Within ML-DFT-r2SCAN, Pt2BaO2 (P6322) is found to have a static dielectric constant of 16.8. B6P (R-3m) was studied in ML-DFT-r2SCAN, where its static dielectric constant equals 7.7. Ti2FeO5 (Cmcm) was studied in ML-DFT-r2SCAN, where its static dielectric constant equals 24.8. SrVSiO5 (P4/mmm) was studied in ML-DFT-HSE06, where its static dielectric constant equals 13.5. Ba2TaCrGe3S12 (P21/c) was studied in ML-r2SCAN and PBEsol+U, where its static dielectric constant equals 13.0. Within ML-r2SCAN and r2SCAN+rVV10, Na2As3 (Fmmm) is found to have a static dielectric constant of 11.3. Within ML-DFT-HSE06, MgI2·8H2O (Cmce) is found to have a static dielectric constant of 5.77. C8H6CaO5 (P21/c) was studied in ML-r2SCAN and r2SCAN+rVV10, where its static dielectric constant equals 4.82. ZnYCsTe2Se (Cmcm) was studied in ML-DFT-r2SCAN, where its static dielectric constant equals 11.6. YAsO4 (I41/amd) was studied in ML-DFT-HSE06, where its static dielectric constant equals 9.3. Within ML-DFT-r2SCAN, BeMg4Si10O25 (Cmme) is found to have a static dielectric constant of 4.33. Within ML-r2SCAN and r2SCAN+rVV10, SiAg2Hg4S2O9 (P21/c) is found to have a static dielectric constant of 9.5. Within ML-DFT-r2SCAN, Ag3GePb3S5F15 (P1) is found to have a static dielectric constant of 13.5. Within ML-r2SCANh, Cu2MgSiTe3S (Cm) is found to have a static dielectric constant of 9.6. Within ML-r2SCAN+rVV10, AuRb2As (Cmcm) is found to have a static dielectric constant of 11.1. SmMnTe2O6Cl (P-1) was studied in ML-r2SCAN+U and HSE06, where its static dielectric constant equals 11.6. Within ML-r2SCAN+U and HSE06, Pa3Cr3In2Si6W2O31 (C2) is found to have a static dielectric constant of 14.5. Within ML-r2SCAN+U and HSE06, Tb2Co(SO4)2(TeO3)2 (P-1) is found to have a static dielectric constant of 8.3. Na2SeO3 (P21/c) was studied in ML-DFT-r2SCAN, where its static dielectric constant equals 6.47. kesterite ZnAg2SiS4 was studied in ML-r2SCAN and r2SCAN+rVV10, where its static dielectric constant equals 8.4. Ba2SrUO6 (R-3) was studied in ML-r2SCAN and HSE06, where its static dielectric constant equals 18.3. Within ML-DFT-r2SCAN, Sr23GeNb4O32 (Cm) is found to have a static dielectric constant of 18.1. V3Cu9Si5Se18S4 (P-1) was studied in ML-r2SCAN and r2SCAN+rVV10, where its static dielectric constant equals 9.5. Within ML-DFT-r2SCAN, AlLa2S3N (I4mm) is found to have a static dielectric constant of 25.2. Ba2Gd(BO3)2F (P21/m) was studied in ML-r2SCAN and HSE06, where its static dielectric constant equals 12.0. Within ML-DFT-r2SCAN, MgY4Se7 (Cm) is found to have a static dielectric constant of 26.5. Cd3PCl3 (P-3m1) was studied in ML-r2SCAN and r2SCAN+rVV10, where its static dielectric constant equals 11.4. Within ML-DFT-r2SCAN, Na2AsSbSe4 (C2) is found to have a static dielectric constant of 25.5. Ga3Al4SbTe12 (P1) was studied in ML-r2SCAN+rVV10, where its static dielectric constant equals 13.4. Within ML-DFT-r2SCAN, ScAlWO6 (P-31c) is found to have a static dielectric constant of 29.0. Within ML-DFT-r2SCAN, MgBaF4 (Cmc21) is found to have a static dielectric constant of 10.3. H27C29N7O2 (I-42d) was studied in ML-r2SCAN, with HSE06's ε∞, where its static dielectric constant equals 3.62.